Properties predicted by machine learning for real and hypothetical materials (not calculations).

Calculations on CoSb2O6 (space group C2/m) with ML-r2SCAN+U yield an effective hole mass of 8.2 m_e.
With ML-r2SCAN+rVV10, we obtain for MnZn4S4Se (space group I-4) an effective hole mass of 1.50 m_e.
Calculations on FeHgCsF6 (space group P-31c) with ML-r²SCAN yield an effective hole mass of 17.4 m_e.
With ML-r2SCAN+rVV10, we obtain for KHYBr5 (space group C2/c) an effective hole mass of 3.9 m_e.